Sn2P4IrSe10O6 (R3)
functional: ML-r2SCAN meta-GGA
ion-clamped dielectric constant: 5.3

InGa3O6 (P-1)
functional: ML-r2SCAN meta-GGA
clamped-ion permittivity ε_∞ computed with the r2SCAN functional: 3.8

Ba2PtO4 (Pbam)
functional: ML-HSE06 hybrid DFT
ion-clamped dielectric constant: 4.6

CsRb2F3 (Immm)
functional: ML-r2SCAN meta-GGA
ion-clamped dielectric constant: 2.1

Ba4Ta5Nb3O24 (R3)
functional: ML-r2SCAN meta-GGA
clamped-ion permittivity ε_∞ computed with the r2SCAN functional: 4.8

Dy2SnO2S3 (P-1)
functional: ML-r2SCAN meta-GGA
ion-clamped dielectric constant: 6.0

Li2W2O7 (P-1)
functional: ML-HSE06 hybrid DFT
ion-clamped dielectric constant: 3.4

Na2BeMoBr2O10 (P1)
functional: ML-HSE06 hybrid DFT
ion-clamped dielectric constant: 2.8